Estimated by a model fitted to DFT

crystal	functional	remark	result
Pb(110)/InSe(0001) [P6_3/mmc]	estimated r2SCAN+rVV10	this method failed a lab check: work of separation	work per unit area to separate the interface into two free surfaces 0.4 J/m2
RuAs2(101)/As2O5(100)	estimated r2SCAN+rVV10	-	work per unit area to separate the interface into two free surfaces 1.9 J/m2
Mo(110) on ZnTiO3(0001) (ilmenite structure)	estimated r2SCAN+rVV10	this method failed a lab check: a work of adhesion's change between two substrates	reversible work per unit area to separate the interface into two free surfaces 1.6 J/m2
P4/nmm InBi(102) on I4/mmm NbPd3(112)	estimated r2SCAN+rVV10	-	work per unit area to separate the interface into two free surfaces 2 J/m2
P63/mmc Mg(0001) on P6422 TaSi2(10-10)	estimated r2SCAN+rVV10	-	work per unit area to separate the interface into two free surfaces 2 J/m2
Fm-3m CoO(100) on F-43m AlSb(110)	estimated r2SCAN+rVV10	-	work per unit area to separate the interface into two free surfaces 0.8 J/m2
Ti2InN(10-10)/LaSn3(100)	estimated r2SCAN+rVV10	-	work per unit area to separate the interface into two free surfaces 1.5 J/m2
Cs2S(101)/SrSb2O6(10-11)	estimated r2SCAN+rVV10	-	work per unit area to separate the interface into two free surfaces 0.5 J/m2
Li2CeP2(10-11)/MgO(100)	estimated r2SCAN+rVV10	-	work per unit area to separate the interface into two free surfaces 0.6 J/m2
Pd(001) on top of ZnTiO3(0001)	estimated r2SCAN+rVV10	this method failed a lab check: a work of adhesion's change between two substrates	reversible work per unit area to separate the interface into two free surfaces 1.3 J/m2
TaO2(101)/BaAgSb(0001)	estimated r2SCAN+rVV10	this method failed a lab check: work of separation	work per unit area to separate the interface into two free surfaces 0.5 J/m2
Fm-3m DyH2(111) on Fm-3m AcH2(111)	estimated r2SCAN+rVV10	-	work per unit area to separate the interface into two free surfaces 0.9 J/m2